Estimated by a model fitted to DFT

compound  method  ideal work of separation (W$_{sep}$) [J/m²]
Bi$_{2}$Ir$_{2}$O$_{7}$(111) [Fd$\bar{3}$m]/TiAl$_{3}$(101) [I4/mmm] interface  surrogate r2SCAN+rVV10  3.7
P42/mnm SnO2(110) on Cmcm Sr2Ta2O7(010)  surrogate r2SCAN+rVV10  0.6
FeNi$_{3}$(100) [Pm$\bar{3}$m]/WC(10$\bar{1}$0) [P$\bar{6}$m2] interface  surrogate r2SCAN+rVV10  5.1
BaMgF$_{4}$(010) [Cmc2$_{1}$]/SmSI(0001) [R$\bar{3}$m] interface  surrogate r2SCAN+rVV10  0.2